Output of a DFT surrogate for materials that may not exist (not calculations).

hexagonal Li3P(0001) on top of β-Ba2TiO4(001); ML-r2SCAN+rVV10 (remark: this method failed a lab check); W_sep 1.04 J m⁻²
cubic RbBr(100) on top of orthorhombic Mg2SiO4(010); ML-r2SCAN+rVV10 (remark: this method failed a lab check); W_sep 0.63 J m⁻²
orthorhombic HfSi(210) on top of cubic GeTe(100); ML-r2SCAN+rVV10 (remark: this method failed a lab check); W_sep 1.33 J m⁻²
Cmcm Sr3Sn2O7(100) on Pm-3m BaSnO3(110); ML-r2SCAN+rVV10 (remark: this method failed a lab check); W_sep 0.93 J m⁻²
cubic Ti2C(100) on top of cubic VN(100); ML-r2SCAN+rVV10 (remark: this method failed a lab check); W_sep 4.00 J m⁻²
cubic K2PtCl6(100) on top of hexagonal WB2(0001); ML-r2SCAN+rVV10 (remark: this method failed a lab check); W_sep 1.20 J m⁻²
Pnma Co2Si(100) on I-42m Cu2CdSnS4(001); ML-r2SCAN+rVV10 (remark: this method failed a lab check); W_sep 2.54 J m⁻²
fcc Cu(110) on top of orthorhombic RuSb2(010); ML-r2SCAN+rVV10 (remark: this method failed a lab check); W_sep 2.06 J m⁻²
orthorhombic Sr2Ge(100) on top of hexagonal WSe2(0001); ML-r2SCAN+rVV10 (remark: this method failed a lab check); W_sep 0.56 J m⁻²
monoclinic Nb2Se(001) on top of orthorhombic Bi2SiO5(110); ML-r2SCAN+rVV10 (remark: this method failed a lab check); W_sep 1.01 J m⁻²
cubic HfC(100) on top of cubic ZnS(111)B, coincidence cell 3; ML-r2SCAN+rVV10 (remark: this method failed a lab check); W_sep 1.24 J m⁻²
cubic MgAl2O4(110) on top of monoclinic Bi2In4S9(100), coincidence cell 2; ML-r2SCAN+rVV10 (remark: this method failed a lab check); W_sep 0.74 J m⁻²
orthorhombic As2O5(100) on top of cubic CsCl(110); ML-r2SCAN+rVV10 (remark: this method failed a lab check); W_sep 0.51 J m⁻²
orthorhombic Nb3B4(001) on top of ferroelectric orthorhombic ZrO2(110), coincidence cell 3; ML-r2SCAN+rVV10 (remark: this method failed a lab check); W_sep 2.41 J m⁻²
P6/mmm ThNi2(10-11) on C2/c ZrMo2O8(001); ML-r2SCAN+rVV10 (remark: this method failed a lab check); W_sep 2.65 J m⁻²
L10 MnPt(110) on top of monoclinic Al2Ge2O7(100); ML-r2SCAN+rVV10 (remark: this method failed a lab check); W_sep 1.48 J m⁻²